Machine-learning estimates, not calculations

compound & system & theory & binding energy of the complex (Fermi level at the host's own trapped hole's level, energy cost of separating the pair) [eV] \\
\hline
m-hafnium oxide & defect pair of substitutional Fe on the Hf site and substitutional Nb on the Hf site & ML-predicted HSE06 & -0.17 \\